Estimated by a model fitted to DFT

formula  method  remark  result
orthorhombic YSi(010) on trigonal ZrS2(0001)  ML-predicted r2SCAN+rVV10  this method failed a lab check: work of separation  ideal work of separation (W_sep) 1.68 J/m²
I4/m Ti5Te4(100) on Pnma Ni2Si(001)  ML-predicted r2SCAN+rVV10  -  ideal work of separation (W_sep) 1.58 J/m²
Fm-3m HfC(100) on Pm-3m TmIn3(111)  ML-predicted r2SCAN+rVV10  -  ideal work of separation (W_sep) 1.68 J/m²
Li(110) on Ni2Si(210)  ML-predicted r2SCAN+rVV10  this method has passed no lab check, and failed one on pairs that react  separation work 2.35 J/m²
trigonal Ag2F(10-10) on cubic BaZrO3(110)  ML-predicted r2SCAN+rVV10  this method failed a lab check: work of separation  ideal work of separation (W_sep) 1.54 J/m²
tetragonal ZrAl3(001) on hexagonal Ta2AlC(0001)  ML-predicted r2SCAN+rVV10  -  ideal work of separation (W_sep) 4.32 J/m²
orthorhombic Ta5B6(010) on chalcopyrite ZnSnSb2(100)  ML-predicted r2SCAN+rVV10  this method failed a lab check: work of separation  ideal work of separation (W_sep) 1.87 J/m²
Fm-3m Ag(111) on P213 CoSi(111)  ML-predicted r2SCAN+rVV10  -  ideal work of separation (W_sep) 2.27 J/m²
trigonal TiTe2(0001) on rhombohedral Ba3Nb2O8(0001)  ML-predicted r2SCAN+rVV10  this method failed a lab check: work of separation  ideal work of separation (W_sep) 0.3 J/m²
pyrite-type PdAs2(100) on PbFCl-type LaSF(001)  ML-predicted r2SCAN+rVV10  this method failed a lab check: work of separation  ideal work of separation (W_sep) 0.82 J/m²
B20 PdGa(100) on tetragonal TiH2(112)  ML-predicted r2SCAN+rVV10  -  ideal work of separation (W_sep) 2.03 J/m²
Na(110) on Mo-terminated Mo3Si(001)  ML-predicted r2SCAN+rVV10  this method has passed no lab check, and failed one on pairs that react  separation work 1.34 J/m²